Machine-learning estimates, not calculations

Q: What does surrogate DFT-HSE06 give for a Te_O-H_i pair in m-hafnia?
A: The binding energy Eb (> 0 is attractive) for neutral defects is 0.61 eV.